Properties predicted by machine learning (not first-principles results).

When a-Si10S78Br12 is calculated with an ML model of a learned potential, the density is 2.13 g/cm³.
When amorphous 35Nb2O5·31.7La2O3·33.3SiO2 is calculated with ML-r²SCAN+rVV10 (remark: a learned potential made the glass), the density is 4.97 g/cm³.
When oxygen at the antimony position in HgGa4Sb4Te (space group R3m, No. 160) is calculated with ML-r²SCAN+rVV10 with HSE06 band edges (remark: further charges may be stable), the transition level above valence band (0/-1) is 0.18 eV.
When IrPTl (space group Pca21, No. 29) is calculated with ML-r²SCAN, the energy of formation is -0.22 eV/atom.